# Estimates from a network trained on simulations for materials that may not exist (not calculations)

Q: What does ML-r2SCAN+rVV10 shifted to the HSE06 gap give for Si6H5BrN2O in P21/c?
A: The direct absorption at 589 nm is 0.0 per μm.

Q: What does ML-r²SCAN give for Ca2Sc2O5 in R3m, no. 160 (calculated at 300 K)?
A: The median speed (heat carriers) is 3.88 km/s.

Task: estimate the ML-r²SCAN result for Pd4MgIr5 in P4/mmm, no. 123.
Answer: wavelength (dip in reflectance) 450 nm

Task: estimate the ML-r2SCAN+rVV10 result for AgSn2Bi3 in R3m.
Answer: states at the Fermi level 0.363 per eV per atom

Q: What does ML-r²SCAN give for Ca4Pt3 in I-43d, no. 220?
A: The mean sound speed is 2.01 km/s.

Task: estimate the ML-r2SCAN+rVV10 shifted to the HSE06 gap result for AgGeF4 in P2_1/c, no. 14.
Answer: predicted onset above band gap 0.237 eV

Q: What does ML-r2SCAN + SOC give for Ba2CaSnBi2TeSe9 in C2, no. 5?
A: The conduction spin splitting coefficient α is 0.4410 eV Å.

Task: estimate the ML-r²SCAN result for Cr3Ir12In in P4/mmm, no. 123.
Answer: largest spin moment within a sphere 2.37 μB

Q: What does ML-r2SCAN + SOC give for Sr5Ga6O14 in Cmc2_1, no. 36?
A: The conduction spin splitting coefficient α is 0.0658 eV Å.

Task: estimate the ML-r²SCAN result for Y8ZnCuIr6 in P4/mmm, no. 123.
Answer: resistivity times mean free path 17.3 ×10⁻¹⁶ Ω m²

Task: estimate the ML-r²SCAN result for TiGe in Cmcm, no. 63.
Answer: interband ε2 (1.25 eV) 27.1

Q: What does ML-r²SCAN give for SrBiPb in P-62m, no. 189?
A: The highest plasma frequency is 3.83 eV.